Learned estimates of DFT results (not simulated directly)

Calculations on SrHfO3/BaTiO3 on Ba0.5Pb0.5Hf0.5Ti0.5O3(001) with an ML model of a dielectric-dependent hybrid+SOC (remark: this method failed a lab check) yield a hole barrier from the first layer into the second of -0.84 eV. With an ML model of a dielectric-dependent hybrid+SOC, we obtain for the β-In0.25Ga1.75O3/β-AlGaO3 interface on a (−201) β-Al0.75In0.25GaO3 substrate (remark: this method failed a lab check) a hole barrier from the first layer into the second of 0.31 eV. Calculations on β-Al1.5In0.5O3/β-Al0.75In0.25GaO3 on β-Al0.75Ga1.25O3(−201) with an ML model of a dielectric-dependent hybrid+SOC (remark: this method failed a lab check) yield a hole barrier from the first layer into the second of -0.07 eV. Calculations on the β-Al0.75In0.5Ga0.75O3/β-Al1.25In0.5Ga0.25O3 interface on a (−201) β-Al0.5Ga1.5O3 substrate with an ML model of a dielectric-dependent hybrid+SOC (remark: this method failed a lab check) yield a hole barrier from the first layer into the second of 0.20 eV. Calculations on BaZrO3/Ba0.5Pb0.5TiO3 on BaZrO3(001) with an ML model of a dielectric-dependent hybrid+SOC (remark: this method failed a lab check) yield a hole barrier from the first layer into the second of -0.94 eV. Calculations on the PbZr0.25Sn0.75O3/SrHf0.75Sn0.25O3 interface on a (001) SrTiO3 substrate with an ML model of a dielectric-dependent hybrid+SOC (remark: this method failed a lab check) yield a hole barrier from the first layer into the second of 1.15 eV. With an ML model of a dielectric-dependent hybrid+SOC, we obtain for SrZrO3/PbZr0.5Sn0.5O3 on Ba0.5Sr0.5Zr0.75Ti0.25O3(001) (remark: this method failed a lab check) a hole barrier from the first layer into the second of -1.09 eV. With an ML model of a dielectric-dependent hybrid+SOC, we obtain for the K0.5Na0.5Nb0.5Sb0.5O3/KNbO3 interface on a (001) Ba0.5Sr0.5Zr0.75Hf0.25O3 substrate (remark: this method failed a lab check) a hole barrier from the first layer into the second of -0.36 eV. Calculations on PbTiO3/KNb0.25Sb0.75O3 on SrTiO3(001) with an ML model of a dielectric-dependent hybrid+SOC (remark: this method failed a lab check) yield a hole barrier from the first layer into the second of 1.72 eV. Calculations on the PbZr0.75Sn0.25O3/KTa0.5Nb0.5O3 interface on a (001) KNbO3 substrate with an ML model of a dielectric-dependent hybrid+SOC (remark: this method failed a lab check) yield a hole barrier from the first layer into the second of 0.78 eV. Calculations on the β-Al0.25In0.5Ga1.25O3/β-Al0.5In0.5GaO3 interface on a (001) β-Al0.75In0.25GaO3 substrate with an ML model of a dielectric-dependent hybrid+SOC (remark: this method failed a lab check) yield a hole barrier from the first layer into the second of -0.04 eV. With an ML model of a dielectric-dependent hybrid+SOC, we obtain for the KTaO3/BaZrO3 interface on a (001) YInO3 substrate (remark: this method failed a lab check) a hole barrier from the first layer into the second of 0.18 eV. With an ML model of a dielectric-dependent hybrid+SOC, we obtain for the K0.5Ag0.5NbO3/CaSnO3 interface on a (001) LaAl0.75In0.25O3 substrate (remark: this method failed a lab check) a hole barrier from the first layer into the second of 1.40 eV. With an ML model of a dielectric-dependent hybrid+SOC, we obtain for the β-Al0.75In0.5Ga0.75O3/β-Al0.5Ga1.5O3 interface on a (010) β-Al0.75Ga1.25O3 substrate (remark: this method failed a lab check) a hole barrier from the first layer into the second of 0.04 eV. With an ML model of a dielectric-dependent hybrid+SOC, we obtain for the CaSnO3/BaSnO3 interface on a (001) SrTiO3 substrate (remark: this method failed a lab check) a hole barrier from the first layer into the second of -0.16 eV. Calculations on the β-Al1.25Ga0.75O3/β-Al1.5In0.25Ga0.25O3 interface on a (−201) β-Ga2O3 substrate with an ML model of a dielectric-dependent hybrid+SOC (remark: this method failed a lab check) yield a hole barrier from the first layer into the second of -0.10 eV. With an ML model of a dielectric-dependent hybrid+SOC, we obtain for the KTaO3/SrZrO3 interface on a (001) SrTiO3 substrate (remark: this method failed a lab check) a hole barrier from the first layer into the second of 0.14 eV. Calculations on the Sr0.5Pb0.5SnO3/K0.5Na0.5SbO3 interface on a (001) NdScO3 substrate with an ML model of a dielectric-dependent hybrid+SOC (remark: this method failed a lab check) yield a hole barrier from the first layer into the second of 0.97 eV. Calculations on AgNbO3/LaAl0.25Sc0.75O3 on NdScO3(001) with an ML model of a dielectric-dependent hybrid+SOC (remark: this method failed a lab check) yield a hole barrier from the first layer into the second of 0.87 eV. With an ML model of a dielectric-dependent hybrid+SOC, we obtain for β-Al0.75In0.5Ga0.75O3/β-Ga2O3 on β-AlGaO3(010) (remark: this method failed a lab check) a hole barrier from the first layer into the second of 0.13 eV. Calculations on the β-AlIn0.25Ga0.75O3/β-Al1.5In0.25Ga0.25O3 interface on a (010) β-In0.25Ga1.75O3 substrate with an ML model of a dielectric-dependent hybrid+SOC (remark: this method failed a lab check) yield a hole barrier from the first layer into the second of 0.12 eV. With an ML model of a dielectric-dependent hybrid+SOC, we obtain for the β-Al1.5Ga0.5O3/β-Al0.25In0.25Ga1.5O3 interface on a (001) β-Al0.75Ga1.25O3 substrate (remark: this method failed a lab check) a hole barrier from the first layer into the second of -0.35 eV. Calculations on the BaTiO3/NaSbO3 interface on a (001) Ba0.5Sr0.5Hf0.25Sn0.75O3 substrate with an ML model of a dielectric-dependent hybrid+SOC (remark: this method failed a lab check) yield a hole barrier from the first layer into the second of 0.70 eV. With an ML model of a dielectric-dependent hybrid+SOC, we obtain for the Ca0.5Pb0.5Zr0.75Sn0.25O3/LaAl0.5In0.5O3 interface on a (001) BaSnO3 substrate (remark: this method failed a lab check) a hole barrier from the first layer into the second of 0.81 eV.